Estimates, from a fitted model

Table. ML-estimated volume per atom [Å³ per atom].
Zn₃AsSe₄Cl 24.3
RbCdI₃ 39.9
Ag₃Cs₃Al₂F₁₂ 16.36
CaHo₂MnO₅ 13.11
Rb₂KHoF₆ 19.73
KCd(CO2)3 12.73
Ta₃In 18.58
Na3SiGaSeO7 (P21/m) 12.86